Neural-network predictions for known or invented materials (not first-principles results):

ML-r²SCAN run on ordered ZrGe0.75Si0.25 (No. 25), (211) surface finished: surface energy = 1.48 J/m^2
ML-r²SCAN run on V3Sc3Hf2Ge12 (No. 123), (221) surface finished: surface energy = 1.29 J/m^2
ML-r²SCAN+rVV10 run on ReCs2Cl5F (No. 107), (112) surface finished: surface energy = 0.20 J/m^2
ML-r²SCAN run on Cr2RhB2 (Immm), (101) surface finished: surface energy = 2.45 J/m^2